amorphous S<sub>0.46</sub>Ge<sub>0.31</sub>As<sub>0.23</sub> by ML-r2SCAN+rVV10 (remark: a learned potential made the glass) → formation energy per atom (E<sub>form</sub>) -0.1 eV per atom